Surrogate-model predictions (not first-principles results).

ML-DFT-HSE06 gives TmMgMn$_{2}$WO$_{8}$ (space group P2$_{1}$) (remark: 4f levels left out) an estimated VBM–CBM gap of 2.20 eV. ML-r2SCAN+rVV10 gives BaSrCdAs$_{2}$ (space group P2$_{1}$) (remark: without LO-TO splitting) a maximum zone-center phonon frequency (no LO-TO splitting) of 189 1/cm. ML-HSE06 + SOC gives Si$_{0.3125}$Ge$_{0.625}$Sn$_{0.0625}$/germanium, pseudomorphic on GaAs(110) (remark: this method failed a lab check) a conduction band offset E$_{c}$(Ge) − E$_{c}$(Si$_{0.3125}$Ge$_{0.625}$Sn$_{0.0625}$) of 0.03 eV. an ML model of a learned potential gives amorphous Sb21Ca20Si13Se46 a mass density ρ$_{m}$ of 4.20 g/cc. an ML model of the study of adsorption in HSE06+D4 (starting from r2SCAN's structures) predicts that a BaPd$_{6}$As$_{4}$(10-10) slab (space group P-6m2) has a ΔE_H* (HSE06+D4) of -0.35 eV. ML-DFT-HSE06 gives amorphous Ti56Pt19Ta15Si10 oxide (remark: a learned potential made the glass) an estimated bandgap with tail states of 3.83 eV. ML-DFT-r2SCAN gives the (301) surface of CoThO3 (space group Pnma) a surface energy of 1.21 J/m². ML-r2SCAN with HSE06 band edges gives erbium monosilicide in contact with cadmium sulfide (000-1) (remark: this method failed a lab check; 4f levels left out) an electron Schottky barrier of 0.11 eV. ML-DFT-r2SCAN gives CsNdMgTe3 (space group Cmcm) an average lattice thermal conductivity κ$_{L}$ at 300 K without isotope scattering (Boltzmann transport equation, r2SCAN) of 0.81 W/m-K. ML-r2SCAN+rVV10 gives a Ca$_{3}$AgC(10-1) slab (space group P-1) a work function Φ of 2.88 eV. ML-DFT-r2SCAN predicts that the Zn–Sn antisite pair in Ti$_{5}$ZnSn$_{3}$ (space group P6$_{3}$/mcm) (charge: 0) has a formation energy of a close antisite pair of 1.07 eV. ML-DFT-HSE06 gives amorphous Al$_{0.78}$Si$_{0.22}$O$_{0.998}$N$_{0.408}$ (remark: a learned potential made the glass) an estimated bandgap with tail states of 4.19 eV. an ML model of a dielectric-dependent hybrid + SOC predicts that La$_{0.5}$Bi$_{0.5}$Al$_{0.25}$Sc$_{0.75}$O$_{3}$/Ba$_{0.5}$Ca$_{0.5}$Sn$_{0.25}$Ge$_{0.75}$O$_{3}$, pseudomorphic on CaTiO$_{3}$(001) (remark: this method failed a lab check) has a valence band offset E$_{v}$(La$_{0.5}$Bi$_{0.5}$Al$_{0.25}$Sc$_{0.75}$O$_{3}$) − E$_{v}$(Ba$_{0.5}$Ca$_{0.5}$Sn$_{0.25}$Ge$_{0.75}$O$_{3}$) of 1.58 eV. ML-DFT-HSE06 gives Ga4As3Sb (space group P1) an ε$_{inf}$ of 12.1. ML-DFT-r2SCAN predicts that the amorphous hafnium oxide–Ir$_{3}$Ge interface (remark: a learned potential made the glass; this method failed a lab check) has a WF_eff of 4.63 eV. ML-DFT-r2SCAN gives Y$_{2}$Zn$_{6}$Al (space group C2/m) an E$_{f}$ of -0.37 eV/atom.